Compound  Method  Remark  Result
potassium niobate–YAlxIn1−xO3 (x = 0.25) heterointerface on Ba0.5Ca0.5Hf0.5Ti0.5O3(001)  an ML model of a dielectric-dependent hybrid + spin-orbit coupling  this method failed a lab check  barrier height for holes going from KNbO3 to YAl0.25In0.75O3 0.1 eV
SrZrxSn1−xO3 (x = 0.75)–YxBi1−xScO3 (x = 0.5) heterointerface on PbZrO3(001)  an ML model of a dielectric-dependent hybrid + spin-orbit coupling  this method failed a lab check  barrier height for holes going from SrZr0.75Sn0.25O3 to Y0.5Bi0.5ScO3 -1.3 eV